Estimates, from a fitted model

We take the ML-estimated modulus of elasticity of Sm2Mg0.5Cd0.5Ni1.93 to be 66 GPa.